Surrogate-model predictions

ferroelectric orthorhombic HfO2, Na_i-Lu_Hf associate
functional: estimated hybrid DFT (HSE06)
binding energy Eb for Lu_Hf^{-1} + Na_i^{+1} -> (Lu_Hf–Na_i)^{0} (energy cost of separating the pair): 0.27 eV